| Compound | Space group | Method | Result |
|---|---|---|---|
| Rb2Sr(SeO4)2 | R-3m | ML-DFT-r2SCAN | hole mass 6.6 m_e |
| AgLiS4SiSr | I-4 | ML-DFT-r2SCAN | hole mass 0.81 m_e |
| RbSbTe2 | R-3m | ML-r2SCAN+rVV10 | hole mass 1.11 m_e |
| CrF4Li | P21/c | ML-r2SCAN+U | hole mass 16.1 m_e |
| CsNa4KSb2 | P-6m2 | ML-r2SCAN+rVV10 | hole mass 1.47 m_e |
| Ac2BaF8H4LiY | P-1 | ML-r2SCAN, averaged at 300 K, over all directions | mean hole mass 3.06 mₑ |
| Cl4Cs2F2Th | C2/m | ML-r2SCAN+rVV10 | hole mass 3.5 m_e |
| AlB4H12Sn | P21/c | ML-r2SCAN+rVV10 | hole mass 3.8 m_e |